Surrogate-model predictions for possibly hypothetical materials

[ML-r2SCAN meta-GGA] HfPtGe [I4/mmm]: product of resistivity and mean free path = 27.8 ×10⁻¹⁶ Ω m²
[ML-r2SCAN meta-GGA] La16Zr3Co9Sn3Rh3 [P4/mmm]: product of resistivity and mean free path = 33.3 ×10⁻¹⁶ Ω m²
[ML-r2SCAN meta-GGA] CaScPd2 [P4/mmm]: product of resistivity and mean free path = 11.4 ×10⁻¹⁶ Ω m²
[ML-r2SCAN meta-GGA] La3IrPt5 [P-62m]: product of resistivity and mean free path = 28.6 ×10⁻¹⁶ Ω m²
[ML-r2SCAN meta-GGA] LiMn2Ga [Immm]: product of resistivity and mean free path = 18.0 ×10⁻¹⁶ Ω m²
[ML-r2SCAN meta-GGA] Ca4Cu2Ge3Au4 [Imm2]: product of resistivity and mean free path = 22.1 ×10⁻¹⁶ Ω m²
[ML-r2SCAN meta-GGA] LaIr6Ge4 [Fmm2]: product of resistivity and mean free path = 30.4 ×10⁻¹⁶ Ω m²
[ML-r2SCAN meta-GGA] VRh6Sn [P4/mmm]: product of resistivity and mean free path = 11.4 ×10⁻¹⁶ Ω m²
[ML-r2SCAN meta-GGA] LaPt3Be2 [P6/mmm]: product of resistivity and mean free path = 13.4 ×10⁻¹⁶ Ω m²
[ML-r2SCAN meta-GGA] Sr7LaPd2Rh14 [Cm]: product of resistivity and mean free path = 19.8 ×10⁻¹⁶ Ω m²
[ML-r2SCAN meta-GGA] Sc3MnSb2 [P4/mmm]: product of resistivity and mean free path = 26.5 ×10⁻¹⁶ Ω m²
[ML-r2SCAN meta-GGA] SrCuCrSe3 [Cmcm]: product of resistivity and mean free path = 317 ×10⁻¹⁶ Ω m²
[ML-r2SCAN meta-GGA] Ta3Al3GePb2 [P3_212]: product of resistivity and mean free path = 27.8 ×10⁻¹⁶ Ω m²
[ML-r2SCAN meta-GGA] Zn6NiSb2 [P-62m]: product of resistivity and mean free path = 16.1 ×10⁻¹⁶ Ω m²
[ML-r2SCAN meta-GGA] W6Mn6C [Fd-3m]: product of resistivity and mean free path = 29.8 ×10⁻¹⁶ Ω m²
[ML-r2SCAN meta-GGA] Ni5Y2Zn2 [P-1]: product of resistivity and mean free path = 16.2 ×10⁻¹⁶ Ω m²
[ML-r2SCAN meta-GGA] Ca3Mg7Pd2 [I4mm]: product of resistivity and mean free path = 15.3 ×10⁻¹⁶ Ω m²
[ML-r2SCAN meta-GGA] NbCoAs [P-62m]: product of resistivity and mean free path = 28.8 ×10⁻¹⁶ Ω m²
[ML-r2SCAN meta-GGA] ScZrAg [I4mm]: product of resistivity and mean free path = 15.2 ×10⁻¹⁶ Ω m²
[ML-r2SCAN meta-GGA] ScCu8 [I4/mmm]: product of resistivity and mean free path = 10.8 ×10⁻¹⁶ Ω m²
[ML-r2SCAN meta-GGA] Mg14VSn [Amm2]: product of resistivity and mean free path = 20.7 ×10⁻¹⁶ Ω m²
[ML-r2SCAN meta-GGA] CaMg4Ge3 [P4/mmm]: product of resistivity and mean free path = 69 ×10⁻¹⁶ Ω m²
[ML-r2SCAN meta-GGA] Sr2MgIr4Al3 [P-4m2]: product of resistivity and mean free path = 23.4 ×10⁻¹⁶ Ω m²
[ML-r2SCAN meta-GGA] IrPd2Cu9 [P4/mmm]: product of resistivity and mean free path = 9.5 ×10⁻¹⁶ Ω m²
[ML-r2SCAN meta-GGA] Ca2NbSi6 [C222]: product of resistivity and mean free path = 26.1 ×10⁻¹⁶ Ω m²
[ML-r2SCAN meta-GGA] HfIr3B2 [P6/mmm]: product of resistivity and mean free path = 12.9 ×10⁻¹⁶ Ω m²
[ML-r2SCAN meta-GGA] Sr2MgGe8 [P4/mmm]: product of resistivity and mean free path = 15.0 ×10⁻¹⁶ Ω m²
[ML-r2SCAN meta-GGA] Cu3Y6In [P2_1/m]: product of resistivity and mean free path = 40.2 ×10⁻¹⁶ Ω m²
[ML-r2SCAN meta-GGA] Ni2Rh5Ir3 [C2/m]: product of resistivity and mean free path = 8.7 ×10⁻¹⁶ Ω m²
[ML-r2SCAN meta-GGA] LaCu4Si2 [Cmmm]: product of resistivity and mean free path = 12.2 ×10⁻¹⁶ Ω m²
[ML-r2SCAN meta-GGA] Pt4Au [Pmmn]: product of resistivity and mean free path = 7.7 ×10⁻¹⁶ Ω m²
[ML-r2SCAN+rVV10] Rb3PaPu2Te6 [C2/m]: product of resistivity and mean free path = 196 ×10⁻¹⁶ Ω m²